HfNi6Si4 [P-6m2] / ML-r²SCAN / states at Fermi level with spin-orbit coupling: 0.519 per eV per atom